Machine-learning estimates, not calculations

[ML-r2SCAN+rVV10] IrP3(100) [Im-3]/TmOI(001) [P4/nmm] interface: work of separation = 0.3 J/m2
[ML-r2SCAN+rVV10] I4/mmm HfH2(112) on Fm-3m Mg2Sn(110) (remark: this method failed a lab check: work of separation): work of separation = 1.7 J/m2